Machine-learning estimates, not calculations

Formula  Method  Ideal work of separation (W_sep) [J/m^2]
scandium trialuminide (100) (Pm-3m) grown on iron rhodium (110) (Pm-3m)  ML-predicted r²SCAN+rVV10  3.62
lanthanum oxyfluoride (001) (P4/nmm) grown on Ba₂PdF₆(100) (Cmce)  ML-predicted r²SCAN+rVV10  1.43